According to ML-r2SCAN+rVV10 with HSE06 band edges, Pa-3 PdSb2(100) on Fd-3m Ge(111), fit 3 (remark: this method failed a lab check) has an electron barrier of 0.7 eV.
According to ML-r2SCAN+rVV10 with HSE06 band edges, the Hf(10-10)/HgCdTe2(112) [zincblende (110)] interface (remark: this method failed a lab check) has an electron barrier of -0.5 eV.